Estimates only: a machine-learned model predicted what each named method would give, and no value below is a calculation or measurement. Some random noise has been added.

The pairwise binding energy that ML-estimated HSE06 assigns to a pair of adjacent defects in bulk 2H-WS2 comprising Sr occupying one W site and P occupying one S site (remark: all defects neutral) is 0.19 eV.
For reference, the ML-estimated HSE06 defect-defect binding energy for a vacancy on the Zn sublattice directly beside a single Fe atom replacing Zn in ZnO (P63mc) (remark: all defects neutral) is 3.0 eV.
The predicted relaxed interfacial work of separation for Sb(0001) in contact with Si-ended W5Si3(110) (W5Si3 structure) across an interface containing 10.5 Si atoms per square nanometre (remark: not checked against measurements), using ML-estimated r2SCAN, is about 0.42 J/m2.
When germanium containing C at an interstitial site and substitutional H as nearest neighbours (remark: all defects neutral) is treated with ML-estimated HSE06, the pairwise binding energy is 3.25 eV.
Q: What is the ML-estimated r2SCAN+rVV10 relaxed work of adhesion for a layer of Ir(001) on a substrate of RuB2(110) (ruthenium diboride structure) with 1/3 ML of H sandwiched between them (remark: this method has passed no lab check, and failed one on pairs that react)? A: 4.2 J/m2.
With ML-estimated r2SCAN, the dopant segregation energy (positive if the dopant prefers the semiconductor interior to every interface site) for the Mg_Si substitutional defect placed at the Nb3Rh-on-Si(110) interface (remark: an idealized interface) is about -3.84 eV.
At the ML-estimated HSE06 level, the trapping energy (energy released when the neutral cluster binds one more neutral interstitial) for a single H interstitial bound to a vacant site bordered by three In in substitutional positions in silicon is 2.2 eV.
We consider the amorphous Ga0.9Al0.1O1.5/Si(001) interface with S at a site normally held by Si (remark: an idealized interface; a learned potential made the glass), for which the ML-estimated r2SCAN best-site segregation energy is -1.2 eV.
In the case of a single O atom replacing Si immediately neighbouring B at an interstitial site in SiGe (F-43m), the binding energy (separated minus paired, all defects neutral) from ML-estimated HSE06 is 3.88 eV.
The ML-estimated r2SCAN result for the solute segregation energy (energy with the dopant at its preferred interface site less that with it in the semiconductor) of the Li interstitial in the interfacial region of Ni/Si(001) (remark: an idealized interface) is about -1.32 eV.
